Machine-learning estimates, not calculations

surrogate r2SCAN+rVV10 gives P4/mmm TiAl(001) on P63/mmc InGaO3(0001) (remark: this method failed a lab check: work of separation) an interfacial work of separation of 3.9 J/m².
surrogate r2SCAN+rVV10 gives Pd₂Si (0001) covered by TaO₂ (100) an interfacial work of separation of 1.3 J/m².
surrogate r2SCAN+rVV10 predicts that KBr (100) covered by La₄Ti₃O₁₂ (011̄2) has an interfacial work of separation of 0.6 J/m².
surrogate r2SCAN+rVV10 predicts that Be (0001)/TaN-terminated ε-TaN-type TaN (112̄1) (remark: this method has passed no lab check, and failed one on pairs that react) has an interfacial work of separation of 2.9 J/m².
surrogate r2SCAN+rVV10 gives Rb₂PtC₂ (101̄0) covered by Ni₅Ge₃ (110) (remark: this method failed a lab check: work of separation) an interfacial work of separation of 0.7 J/m².
surrogate r2SCAN+rVV10 predicts that FePd (001) covered by Nb₃Sn (100) has an interfacial work of separation of 4.3 J/m².
surrogate r2SCAN+rVV10 gives P4/nmm NdSF(001) on C2/m Sb2AsS2(20-1) an interfacial work of separation of 0.4 J/m².
surrogate r2SCAN+rVV10 predicts that Er₂O₂Se (0001) covered by Zr₂InN (101̄0) (remark: this method failed a lab check: work of separation) has an interfacial work of separation of 1.1 J/m².
surrogate r2SCAN+rVV10 gives PdAs₂ (110) covered by TaSe₃ (001) an interfacial work of separation of 0.7 J/m².
surrogate r2SCAN+rVV10 gives fcc Co (111) covered by NdSe (100) an interfacial work of separation of 2.2 J/m².
surrogate r2SCAN+rVV10 gives Nb (110) covered by YGa₂ (101̄1) an interfacial work of separation of 3 J/m².
surrogate r2SCAN+rVV10 gives MgPd (100) covered by YIr₂ (110) an interfacial work of separation of 3.4 J/m².
surrogate r2SCAN+rVV10 predicts that tetragonal GeO₂ (100) covered by VB₂ (101̄2) (remark: this method failed a lab check: work of separation) has an interfacial work of separation of 1.9 J/m².
surrogate r2SCAN+rVV10 gives CaMg₂As₂ (0001) covered by LuS (100) (remark: this method failed a lab check: work of separation) an interfacial work of separation of 0.9 J/m².
surrogate r2SCAN+rVV10 predicts that Fm-3m SrS(100) on F-43m AgI(100) has an interfacial work of separation of 0.5 J/m².
surrogate r2SCAN+rVV10 predicts that P63/mmc Sr(0001) on P63/mmc GaS(0001) (remark: this method failed a lab check: work of separation) has an interfacial work of separation of 0.9 J/m².
surrogate r2SCAN+rVV10 predicts that RbErO₂ (101̄4) covered by YB₁₂ (110) (remark: this method failed a lab check: work of separation) has an interfacial work of separation of 1.6 J/m².
surrogate r2SCAN+rVV10 gives Pm-3n V3Sb(100) on Fm-3m Pd(111) an interfacial work of separation of 4.2 J/m².
surrogate r2SCAN+rVV10 predicts that Pm-3m YAg(110) on Pm-3m YMg(110) has an interfacial work of separation of 1.9 J/m².
surrogate r2SCAN+rVV10 predicts that YbIn (100) covered by Pd₃Sn (100) has an interfacial work of separation of 3.5 J/m².
surrogate r2SCAN+rVV10 gives GaS (0001) covered by monoclinic MoO₂ (010) (remark: this method failed a lab check: work of separation) an interfacial work of separation of 0.2 J/m².
surrogate r2SCAN+rVV10 gives MgB₂ (0001) covered by NbGa₃ (112) an interfacial work of separation of 3.8 J/m².
surrogate r2SCAN+rVV10 gives Ru₇B₃ (0001) covered by TaTe₂ (201̄) an interfacial work of separation of 2.4 J/m².
surrogate r2SCAN+rVV10 gives BaPd (010) covered by HfB₁₂ (111) an interfacial work of separation of 2 J/m².